# Estimates from a network trained on simulations

CuS3O9 in Cc was studied in ML-r2SCAN and HSE06, where its size of hydrostatic d equals 3.37 pC/N.

MnSn(PO$_{4}$)$_{2}$ in P2$_{1}$/m, No. 11 (evaluated at temperature T = 300 K) was studied in ML-r2SCAN+U, where its frequency below which heat is carried (50%) equals 54.5 cm-1.

Within ML-r2SCAN+U, RbNiPdF$_{6}$ in C2, No. 5 is found to have a distance to the next conduction band of its spin of 0.46 eV.

Within ML-r²SCAN, Ac6BrO8F in P-1 is found to have a mean sound speed of 2.17 km/s.